Surrogate-model predictions

cubic Co₂MnAl(100) on orthorhombic ZnSb(100)
functional: ML-estimated r2SCAN+rVV10
remark: this method failed a lab check: work of separation
interfacial work of separation: 2.3 J/m²

hexagonal TaB₂(0001) on hexagonal MoTe₂(0001)
functional: ML-estimated r2SCAN+rVV10
remark: this method failed a lab check: work of separation
interfacial work of separation: 1.7 J/m²